The following values are all machine-learning estimates of the named functional's results, rather than calculations or measurements. Some random noise has been added.

For the overall binding energy of the SeBV cluster in germanium (remark: all defects neutral), ML-estimated HSE06 yields 2.26 eV.
Using ML-estimated HSE06, we find that the neutral-pair binding energy for a single Sr atom replacing Ce in the first coordination shell of Bi occupying one O site in fluorite CeO2 is 1.7 eV.
For the Ag(001)/SnO2(110) (rutile structure) stack with S at 3.5 atoms per nm² between the layers (remark: not checked against measurements), the impurity-modified work of separation at the ML-estimated r2SCAN level of theory is 0.60 J/m2.
ML-estimated HSE06 | a pair of adjacent defects in silicon comprising substitutional Cr on the Si site and Mn on the Si sublattice | pair binding strength (energy by which the neutral pair lies below its separate neutral constituents) | about 1.61 eV
In ML-estimated HSE06, the defect-defect binding energy associated with Cl occupying one P site paired with the Cu_In substitutional defect at nearest-neighbour distance in InP (remark: all defects neutral) is 2.14 eV.
Note on a vacant site bordered by two Be in substitutional positions in Si after capturing a single S interstitial: trap binding energy (last interstitial only, all species neutral, positive if trapped) with ML-estimated HSE06 is 5.72 eV.
The entry for a single La vacancy adjacent to one Au atom in place of a host Al atom in LaAlO3 (R-3c) records the ML-estimated HSE06 binding energy (cost of moving the two defects far apart, all species neutral) as 1.3 eV.
Property: relaxed film-substrate work of separation; system: Ir(111) deposited over Mg at a dose of 1.1e15 cm^-2 on B-ended VB2(0001) (aluminium diboride structure) (remark: this method has passed no lab check, and failed one on pairs that react); ML-estimated r2SCAN+rVV10 value: 3.9 J/m².
The predicted relaxed film-substrate work of separation for Ta(110)/MoN(10-10) (δ-MoN structure) with 0.89 ML of Si between film and substrate (remark: this method has passed no lab check, and failed one on pairs that react), using ML-estimated r2SCAN+rVV10, is 2.4 J/m².
